These calculated values have been blurred a little, so none is exact

monoclinic ZrO2 in P21/c, Al on Zr's site next to N on O's site | approximate HSE06 | binding energy of the complex (energy cost of separating the pair) for Al_Zr[-1] + N_O[+4] → (Al_Zr-N_O)[+3] 2.9 eV
GaN, (Vac_Ga–Mg_Ga) defect complex | approximate HSE06 (remark: Mg_Ga–v_Ga can rearrange into a lower defect) | binding energy of the complex (energy cost of separating the pair) for Mg_Ga[-1] + Vac_Ga[-2] → (Mg_Ga-Vac_Ga)[-3] -0.28 eV
4H-SiC in P6_3mc, N_i | approximate HSE06 (remark: N_i can rearrange into a lower defect) | trap level E_t − E_v (+2/+1) 0.32 eV
alpha-Al2O3, (Vac_O–Vac_O) defect complex | approximate HSE06 | binding energy of the complex (energy cost of separating the pair) for Vac_O[0] + Vac_O[0] → (Vac_O-Vac_O)[0] 0.23 eV
β-Ga2O3 in C2/m, Fe on Ga's site next to Zn on Ga's site | approximate HSE06 | binding energy of the complex (energy cost of separating the pair) for Fe_Ga[0] + Zn_Ga[0] → (Fe_Ga-Zn_Ga)[0] 0.66 eV
bixbyite In2O3 in Ia-3, (F_i–Sn_In) defect complex | approximate HSE06 (remark: F_i can rearrange into a lower defect) | binding energy of the complex (energy cost of separating the pair) for Sn_In[+1] + F_i[-1] → (Sn_In-F_i)[0] 0.56 eV
monoclinic HfO2 in P2_1/c, (Zr_Hf–W_Hf) defect complex | approximate HSE06 | trap level E_t − E_v (0/-1) 5.06 eV
α-quartz SiO2 in P3_221, (K_i–C_O) defect complex | approximate HSE06 (remark: C_O–K_i(+3) may not be converged; C_O–K_i(+2) may not be converged; the host may rearrange around C_O–K_i(+3)) | trap level E_t − E_v (+3/+2) 0.91 eV
anatase TiO2 in I41/amd, vacancy of Ti next to interstitial H | approximate HSE06 (remark: the host may rearrange around v_Ti(0)) | binding energy of the complex (energy cost of separating the pair) for E_F = E_v + E_g/2 1.24 eV
ZnTe, (Vac_Zn–Al_Zn) defect complex | approximate HSE06 | binding energy of the complex (energy cost of separating the pair) for n-type limit, E_F = E_c 0.7 eV
Si2N2O in Cmc21, C on N's site next to N on O's site | approximate HSE06 | trap level E_t − E_v (+1/0) 0.46 eV
ordered Hf0.5Zr0.5O2 in Pc, (Ta_Hf–Sc_Hf) defect complex, ordered alloy structure | approximate HSE06 | trap level E_t − E_v (0/-1) 4.14 eV
Si, (Cl_i–As_Si) defect complex | approximate HSE06 | binding energy of the complex (energy cost of separating the pair) for E_F = E_v + E_g/2 -0.21 eV
zinc-blende Si0.5Ge0.5, (F_i–Sn_Ge) defect complex, ordered alloy structure | approximate HSE06 (remark: Sn_Ge(0) can rearrange into a lower defect; F_i(+1) can rearrange into a lower defect; F_i can rearrange into a lower defect) | binding energy of the complex (energy cost of separating the pair) for Sn_Ge[0] + F_i[+1] → (Sn_Ge-F_i)[+1] 0.03 eV
AlN, (Vac_N–Hf_Al) defect complex | approximate HSE06 | binding energy of the complex (energy cost of separating the pair) for Hf_Al[+1] + Vac_N[+1] → (Hf_Al-Vac_N)[+2] -0.71 eV
CdTe, (H_i–Na_Cd) defect complex | approximate HSE06 | binding energy of the complex (energy cost of separating the pair) for p-type limit, E_F = E_v 0.49 eV
rutile SnO2 in P42/mnm, Nb on Sn's site next to a vacancy of Sn | approximate HSE06 (remark: the host may rearrange around Nb_Sn–v_Sn(0); Nb_Sn–v_Sn can rearrange into a lower defect) | trap depth E_c − E_t (0/-2) 1.05 eV
zircon-type ZrSiO4 in I4_1/amd, Mg_i migration, +2 charge state | approximate r²SCAN | migration energy along [0 0 1] 0.25 eV
InP, P_In | approximate HSE06 | trap level E_t − E_v (+2/+1) 0.68 eV
GaAs, (Si_As–Be_Ga) defect complex | approximate HSE06 | binding energy of the complex (energy cost of separating the pair) for Be_Ga[-1] + Si_As[-1] + 2 h⁺ → (Be_Ga-Si_As)[0] -0.24 eV
ZnSe, C_i migration, neutral, unpaired electrons: 2 | approximate HSE06 (remark: If the spin changes on the way, to 0 unpaired electrons, the barrier in r2SCAN could be as low as 0.99 eV; If the spin changes on the way, to 0 unpaired electrons, the barrier in HSE06 could be as low as 0.88 eV; In r2SCAN, in the smaller cell, this record's own spin lies at only 0.86 eV at the highest saddle of the path with 0 unpaired electrons) | E_mig for 3D diffusion 1.35 eV
cubic Y2O3, (Zr_Y–F_O) defect complex | approximate HSE06 | trap level E_t − E_v (+1/0) 4.73 eV
C in Fd-3m, S on C's site next to S on C's site | approximate HSE06 | trap level E_t − E_v (+2/+1) 3 eV
Ru, vacancy-mediated Zn diffusion on the Ru sublattice | approximate r²SCAN | E_mig for 3D diffusion 2.4 eV
ZnGaInO4 in P2/m, (Sn_Ga–Si_Ga) defect complex, ordered alloy structure | approximate HSE06 (remark: at or just beyond a band edge in HSE06) | trap level E_t − E_v (+2/0) 3.45 eV
hexagonal BN, (C_N–C_N) defect complex | approximate HSE06 | binding energy of the complex (energy cost of separating the pair) for E_F = E_v + E_g/2 -0.77 eV